Q: What does ML-r2SCAN with hybrid band edges give for amorphous Hf0.9La0.1O1.67N0.19 on 4H-SiC (remark: a learned potential made the glass; this method failed a lab check)?
A: The electron barrier is 0.59 eV.

Q: What does ML-r2SCAN with hybrid band edges give for a-AlO1.09N0.27 on a 4H-SiC substrate (remark: a learned potential made the glass; this method failed a lab check)?
A: The electron barrier is 0.67 eV.

Q: What does ML-r2SCAN with hybrid band edges give for amorphous Al0.8Si0.2O1.6 on monolayer MoTe2 (remark: a learned potential made the glass; this method failed a lab check)?
A: The electron barrier is 1.60 eV.

Q: What does ML-r2SCAN with hybrid band edges give for a-P2O5 on a Si substrate (remark: a learned potential made the glass; this method failed a lab check)?
A: The electron barrier is 3.93 eV.